palladium (001)–scandium nitride (001) (rock salt type) interface by ML-r2SCAN+rVV10 (remark: this method failed a lab check) -> adhesion energy W_ad (capped at twice the metal's surface energy) 2.13 J m-2
lanthanum (111)–titanium dioxide (101) (rutile structure) interface by ML-r2SCAN+rVV10 (remark: this method failed a lab check) -> adhesion energy W_ad (capped at twice the metal's surface energy) 1.73 J m-2
titanium aluminide (101)–molybdenum dioxide (1̄01) (tugarinovite type) interface by ML-r2SCAN+rVV10 (remark: this method failed a lab check) -> adhesion energy W_ad (capped at twice the metal's surface energy) 3.11 J m-2
titanium (0001)–zirconia (111) (baddeleyite structure) interface by ML-r2SCAN+rVV10 (remark: this method failed a lab check) -> adhesion energy W_ad (capped at twice the metal's surface energy) 2.72 J m-2
indium (101)–TiO2-terminated strontium titanate (001) (cubic perovskite type) interface by ML-r2SCAN+rVV10 (remark: this method failed a lab check) -> adhesion energy W_ad (capped at twice the metal's surface energy) 0.72 J m-2
CoAl(110) on VB(101) (CrB structure) by ML-r2SCAN+rVV10 (remark: this method failed a lab check) -> adhesion energy W_ad (capped at twice the metal's surface energy) 4.19 J m-2
Rh(111) on N-ended Ti3AlN(111) (antiperovskite structure) by ML-r2SCAN+rVV10 (remark: this method failed a lab check) -> adhesion energy W_ad (capped at twice the metal's surface energy) 4.51 J m-2
zinc (0001)–Ta-terminated ditantalum boride (001) (CuAl2 type) interface by ML-r2SCAN+rVV10 (remark: this method failed a lab check) -> adhesion energy W_ad (capped at twice the metal's surface energy) 1.15 J m-2
bismuth (0001)–O-terminated PtCoO₂ (0001) (delafossite type) interface by ML-r2SCAN+rVV10 (remark: this method failed a lab check) -> adhesion energy W_ad (capped at twice the metal's surface energy) 0.64 J m-2
ruthenium aluminide (110)–vanadium pentoxide (001) (shcherbinaite type) interface by ML-r2SCAN+rVV10 (remark: this method failed a lab check) -> adhesion energy W_ad (capped at twice the metal's surface energy) 1.36 J m-2
cobalt aluminide (110)–germanium dioxide (110) (rutile structure) interface by ML-r2SCAN+rVV10 (remark: this method failed a lab check) -> adhesion energy W_ad (capped at twice the metal's surface energy) 1.62 J m-2
ruthenium aluminide (110)–cadmium fluoride (111) (fluorite type) interface by ML-r2SCAN+rVV10 (remark: this method failed a lab check) -> adhesion energy W_ad (capped at twice the metal's surface energy) 1.00 J m-2
sodium (110)–lithium gallate (100) (β-NaFeO2 type) interface by ML-r2SCAN+rVV10 (remark: this method failed a lab check) -> adhesion energy W_ad (capped at twice the metal's surface energy) 0.56 J m-2
CuZn(110) on In2O3(110) (bixbyite structure) by ML-r2SCAN+rVV10 (remark: this method failed a lab check) -> adhesion energy W_ad (capped at twice the metal's surface energy) 1.49 J m-2
aluminum (111)–molybdenum trioxide (100) (molybdite type) interface by ML-r2SCAN+rVV10 (remark: this method failed a lab check) -> adhesion energy W_ad (capped at twice the metal's surface energy) 1.39 J m-2
aluminum (111)–yttrium fluoride (111) (β-YF3 type) interface by ML-r2SCAN+rVV10 (remark: this method failed a lab check) -> adhesion energy W_ad (capped at twice the metal's surface energy) 0.485 J m-2
copper (001)–dinickel boride (112) (CuAl2 type) interface by ML-r2SCAN+rVV10 (remark: this method failed a lab check) -> adhesion energy W_ad (capped at twice the metal's surface energy) 3.75 J m-2
molybdenum (110)–strontium fluoride (111) (fluorite type) interface by ML-r2SCAN+rVV10 (remark: this method failed a lab check) -> adhesion energy W_ad (capped at twice the metal's surface energy) 0.60 J m-2
potassium (110)–dimolybdenum nitride (101) (anti-anatase type) interface by ML-r2SCAN+rVV10 (remark: this method failed a lab check) -> adhesion energy W_ad (capped at twice the metal's surface energy) 0.260 J m-2
Ta(110) on Mo2C(101) (ζ-Fe2N structure) by ML-r2SCAN+rVV10 (remark: this method failed a lab check) -> adhesion energy W_ad (capped at twice the metal's surface energy) 5.1 J m-2
CuPd (110)–tungsten disilicide (001) (molybdenum disilicide type) interface by ML-r2SCAN+rVV10 (remark: this method failed a lab check) -> adhesion energy W_ad (capped at twice the metal's surface energy) 3.83 J m-2
scandium trialuminide (111)–silica (0001) (quartz structure) interface by ML-r2SCAN+rVV10 (remark: this method failed a lab check) -> adhesion energy W_ad (capped at twice the metal's surface energy) 0.248 J m-2
antimony (0001)–ruthenium dioxide (110) (rutile type) interface by ML-r2SCAN+rVV10 (remark: this method failed a lab check) -> adhesion energy W_ad (capped at twice the metal's surface energy) 0.63 J m-2
iridium (001)–lanthanum gallate (120) (orthorhombic perovskite type) interface by ML-r2SCAN+rVV10 (remark: this method failed a lab check) -> adhesion energy W_ad (capped at twice the metal's surface energy) 1.89 J m-2